Estimated by a model fitted to DFT

Task: estimate the surrogate r2SCAN result for substitutional Te on the S sublattice diffusing with a S vacancy carrying total charge 0 in ZnS (zinc-blende).
Answer: hopping barrier for long-range diffusion 2.78 eV

Q: What does surrogate HSE06 give for interstitial zirconium diffusion in SiC in P63mc (4H, charge +2)?
A: The energy barrier for diffusion (excluding formation) is 2.44 eV.